Machine-learning estimates, not calculations

formula, space group, case, theory, remark, result
4H-SiC, -, Mn interstitial beside an As atom occupying a Si site, estimated HSE06, shallow levels aren't counted, energy of the +2/+1 transition below the conduction band bottom 1.62 eV
alpha-Al2O3, R-3c, nearest-neighbour configuration of the Cu_Al substitutional defect and the H interstitial, estimated HSE06, shallow levels aren't counted, charge transition level (-1/-3) below the conduction band minimum 1.48 eV
HfZrO4, Pc, "substitutional Re on the Zr site in the first coordination shell of the S_O substitutional defect, an ordered alloy", estimated HSE06, shallow levels aren't counted, depth of the +8/+7 level below the CBM 5.47 eV
gallium arsenide (GaAs), -, vanadium interstitial defect next to a N interstitial defect, ML-estimated HSE06, shallow levels aren't counted, transition level below conduction band (+1/0) 0.76 eV
"zircon, ZrSiO4", -, Ta on Si's site next to interstitial Si, estimated HSE06, shallow levels aren't counted, -1/-2 level below the conduction band minimum 0.43 eV
monoclinic HfO2, -, single Fe atom replacing Hf immediately neighbouring K occupying one Hf site, ML-estimated HSE06, shallow levels aren't counted, depth of the 0/-1 level below the CBM 4.58 eV
cubic diindium trioxide, -, complex formed by N substituting for O and a vanadium interstitial, ML-estimated DFT-HSE06, shallow levels aren't counted, transition level below conduction band (+6/+5) 2.2 eV